Estimated by a model fitted to DFT

## orthorhombic HfSi(210)/AlB2-type ThNi₂(101̄1) interface
surrogate r2SCAN+rVV10 results
work of separation (WoS): 2.87 J/m^2

## monoclinic ZrSe₃(001)/tetragonal CaHI(001) interface
surrogate r2SCAN+rVV10 results
work of separation (WoS): 0.21 J/m^2

## hexagonal Ti₂AlC(0001)/cubic SrF₂(111) interface
surrogate r2SCAN+rVV10 results
remark: this method failed a lab check: work of separation
work of separation (WoS): 0.9 J/m^2

## B2 ThTe(111)/TiO₂(101) (P4₂/mnm) interface
surrogate r2SCAN+rVV10 results
remark: this method failed a lab check: work of separation
work of separation (WoS): 2.81 J/m^2

## tetragonal Ta₅Si₃(110)/cubic Ar(110) interface
surrogate r2SCAN+rVV10 results
remark: this method failed a lab check: work of separation
work of separation (WoS): 0.2 J/m^2

## Ca(001)/Si₂N₂O(110) interface
surrogate r2SCAN+rVV10 results
remark: this method failed its lab check
interfacial cleavage energy: 2.36 J/m^2

## Nb(110)/Li-terminated LiAlO₂(101) interface
surrogate r2SCAN+rVV10 results
remark: this method failed a lab check: a work of adhesion's change between two substrates
interfacial cleavage energy: 0.98 J/m^2

## Fm-3m TaC(100) on P63/mmc Pr(0001)
surrogate r2SCAN+rVV10 results
work of separation (WoS): 2.39 J/m^2

## cubic NiAl(110)/tetragonal CuInSe₂(110) interface
surrogate r2SCAN+rVV10 results
remark: this method failed a lab check: work of separation
work of separation (WoS): 1.26 J/m^2

## Cu(001)/Mg-terminated MgB₂(0001) interface
surrogate r2SCAN+rVV10 results
remark: this method has passed no lab check, and failed one on pairs that react
interfacial cleavage energy: 2.87 J/m^2

## Cmc21 Bi2GeO5(110) on Cmc21 ZrGeTe4(010)
surrogate r2SCAN+rVV10 results
work of separation (WoS): 0.33 J/m^2

## hexagonal Mo₂GaC(0001)/hexagonal AlN(101̄0) interface
surrogate r2SCAN+rVV10 results
remark: this method failed a lab check: work of separation
work of separation (WoS): 2.84 J/m^2

## P6/mmm LaCu2(10-11) on P6/mmm YbSi2(10-11)
surrogate r2SCAN+rVV10 results
work of separation (WoS): 2.01 J/m^2

## tetragonal NbP(101)/SnSe(100) (Pnma) interface
surrogate r2SCAN+rVV10 results
remark: this method failed a lab check: work of separation
work of separation (WoS): 1.07 J/m^2

## hexagonal TaSi₂(0001)/trigonal IrGe₄(0001) interface
surrogate r2SCAN+rVV10 results
work of separation (WoS): 3.01 J/m^2

## R-3m Ca2PI(0001) on P-3m1 ZrS2(0001)
surrogate r2SCAN+rVV10 results
work of separation (WoS): 0.14 J/m^2

## R-3m LaSb5O12(10-14) on R-3c GaF3(01-12)
surrogate r2SCAN+rVV10 results
work of separation (WoS): 0.71 J/m^2

## Nb(110) on VB(111) (CrB structure)
surrogate r2SCAN+rVV10 results
remark: this method has passed no lab check, and failed one on pairs that react
interfacial cleavage energy: 4.73 J/m^2

## body-centered cubic Nb(110)/orthorhombic CdP₂(100) interface
surrogate r2SCAN+rVV10 results
remark: this method failed a lab check: work of separation
work of separation (WoS): 2.34 J/m^2

## cubic LaPb₃(110)/hexagonal TaB₂(0001) interface
surrogate r2SCAN+rVV10 results
work of separation (WoS): 2.47 J/m^2

## Cmcm TlI(010) on Immm RbO(011)
surrogate r2SCAN+rVV10 results
work of separation (WoS): 0.31 J/m^2

## cubic ScPt₃(100)/hexagonal MoN(101̄0) interface
surrogate r2SCAN+rVV10 results
work of separation (WoS): 3.89 J/m^2

## F-43m InP(100) on Fm-3m BaO(100)
surrogate r2SCAN+rVV10 results
work of separation (WoS): 0.78 J/m^2

## Pd(001)/B-terminated VB₂(0001) interface
surrogate r2SCAN+rVV10 results
remark: this method has passed no lab check, and failed one on pairs that react
interfacial cleavage energy: 4.35 J/m^2